crystal; method; remark; valence-band edge of PbSnO₃ above that of NaTa₀.₇₅Nb₀.₂₅O₃ [eV]
PbSnO₃/NaTa₀.₇₅Nb₀.₂₅O₃ heterojunction on PrLuO₃(001); an ML model of a dielectric-dependent hybrid+SOC; this method failed a lab check; 0.35